Rough figures, taken from calculations and perturbed at random.

Using approximate r²SCAN, we find that the E$_{mig}$ within the (0 0 1) plane for V$_\text{Zn}$-mediated Cu$_\text{Zn}$ diffusion in ZnO (zinc oxide) (-2 charge state, unpaired electrons: 1) is 0.87 eV.
For bismuth occupying the germanium site at the interface of GaAs grown on (001)-oriented germanium (1.55×10¹⁴ per cm²), approximate HSE gives the E$_{seg}$ (from bulk Ge) as -0.05 eV.
The short answer is that the approximate HSE ΔE$_m$ ([0 0 1] direction) for N migration by the vacancy mechanism in SnO2 (P42/mnm, rutile, on O's site, paired with a vacancy of O, charge +1) is about 2.16 eV.
In the case of Ni in Ti at 550 K, the segregation energy at the most favourable site from approximate r²SCAN is -0.9 eV.
Within approximate r²SCAN+rVV10 with HSE06 band edges, the E$_c$(film) - E$_c$(substrate) for ZnP$_2$ (001) (P4$_3$2$_1$2) deposited on SiO$_2$ (001) (P4$_1$2$_1$2) comes to about -1.54 eV.
